Estimated by a model fitted to DFT

| Formula | Method | Remark | Interfacial work of separation [J m-2] |
|---|---|---|---|
| TaGe2(0001) (P6222) on WSe2(0001) (P63/mmc) | surrogate r2SCAN+rVV10 | this method failed a lab check: work of separation | 0.6 |
| MoSe2(0001) (P63/mmc) on ZnTe(111)A (F-43m) | surrogate r2SCAN+rVV10 | - | 0.26 |
| Co2Si(101) (Pnma) on Ti2N(110) (P42/mnm) | surrogate r2SCAN+rVV10 | - | 5.17 |
| LiTa3O8(110) (C2/c) on GaF3(10-14) (R-3c) | surrogate r2SCAN+rVV10 | - | 1.03 |
| OsAs2(010) (Pnnm) on TlF(001) (Pbcm) | surrogate r2SCAN+rVV10 | - | 0.64 |
| Os(0001) (P63/mmc) on ZnSnF6(01-12) (R-3) | surrogate r2SCAN+rVV10 | this method failed a lab check: work of separation | 0.71 |
| Ce(001) on Re-ended ReB2(0001) (rhenium diboride structure) | surrogate r2SCAN+rVV10 | this method has passed no lab check, and failed one on pairs that react | 3.79 |
| Be(0001) (P63/mmc) on Ca3SnO(110) (Pm-3m) | surrogate r2SCAN+rVV10 | this method failed a lab check: work of separation | 1.25 |